Machine-learning estimates, not calculations

## P6/mmm ThIr5(10-10) on R3m MoS2(0001)
surrogate r²SCAN+rVV10 results
remark: this method failed a lab check: work of separation
work of separation: 1.7 J/m2

## P21/m HfTe3(001) on Im-3m K(100)
surrogate r²SCAN+rVV10 results
work of separation: 1 J/m2